ML estimates for known or invented materials.

formula, symmetry, method, remark, estimated spin-orbit-corrected direct band-gap energy [eV]
orthorhombic Ga4In12Ir2O15, "Pnn2, #34", ML-DFT (r2SCAN), -, 1.7
triclinic AlCdInS4, "P1, #1", ML-hybrid DFT (HSE06), -, 3.2
triclinic Cl4H12N2O2SnZr6, "P-1, #2", ML-hybrid DFT (HSE06), -, 1.6
monoclinic Ac2NaNbO6, "P21/c, #14", ML-DFT (r2SCAN), -, 4.2
monoclinic Br3CsLiTl, "P21/m, #11", ML-hybrid DFT (HSE06), -, 4.2
monoclinic LaLi2Te4Y, "P2/m, #10", ML-hybrid DFT (HSE06), -, 1.4
tetragonal B2C2Ca, "P4/mbm, #127", ML-hybrid DFT (HSE06), -, 1.3
NaTlSrO3, C2/c, ML-DFT (r2SCAN), -, 1.5
orthorhombic F4OV, "P212121, #19", ML-r2SCAN+rVV10, -, 1.9
monoclinic AsIPuS4, "C2/m, #12", ML-DFT (r2SCAN), -, 0.5
monoclinic Bi4O7Pd, "C2/m, #12", ML-hybrid DFT (HSE06), -, 1.6
monoclinic CeRb2Se3, "C2/m, #12", ML-hybrid DFT (HSE06), -, 1.9
triclinic B2F2SeTe, "P1, #1", ML-hybrid DFT (HSE06), -, 3.0
rhombohedral AcBr6Na2Tl, "R3, #146", ML-hybrid DFT (HSE06), -, 4.7
orthorhombic AsCl6NSe2, "Immm, #71", ML-r2SCAN+rVV10, -, 1.6
monoclinic Ca2Cl8MgPb, "P2/m, #10", ML-r2SCAN+rVV10, -, 3.9
triclinic BaS6Sc, "P-1, #2", ML-r2SCAN+rVV10, -, 1.5
monoclinic AcBSe4Sr, "C2/m, #12", ML-hybrid DFT (HSE06), -, 2.7
monoclinic BiCa2O6Rb3, "C2/m, #12", ML-hybrid DFT (HSE06), -, 3.3
hexagonal BO9WY3, "P63, #173", ML-DFT (r2SCAN), -, 3.9
trigonal Al2K2N12Si7, "P31, #144", ML-DFT (r2SCAN), -, 4.5
monoclinic DyO6PaSr2, "P21/c, #14", ML-DFT (r2SCAN), 4f levels left out, 3.6
monoclinic Ag4BrF15K4, "Cm, #8", ML-DFT (r2SCAN), -, 1.1
trigonal InSiTe3, "P-31m, #162", ML-hybrid DFT (HSE06), -, 1.1